Machine-learning estimates, not calculations

When In_Hf–Nb_Hf in monoclinic HfO₂ is calculated with estimated HSE06 hybrid DFT (remark: shallow levels aren't counted), the (1-/2-) level relative to the valence band maximum is 4.74 eV.
When Sc_Hf–Crᵢ in monoclinic ordered Hf₀.₅Zr₀.₅O₂ (space group No. 7) (compositionally ordered alloy) is calculated with ML-predicted HSE06 hybrid DFT (remark: shallow levels aren't counted), the (2+/1+) level relative to the valence band maximum is 2.37 eV.